compound & space group & case & functional & result \\
\hline
KCr5Te4Se4 & P1, No. 1 & at 300 K & ML-r²SCAN & κ_lat (c axis) 0.9 W/mK \\
Sc3Al4O2 & C2/m, No. 12 & - & ML-r²SCAN & C12 68 GPa \\
BaSc26Bi13 & P4mm & - & ML-r²SCAN+rVV10 & cohesive energy per atom 4.2 eV/atom \\
ordered SrTe0.5Se0.5 & R-3m, No. 166 & - & ML-r²SCAN+rVV10 & estimated min. direct gap 2.8 eV \\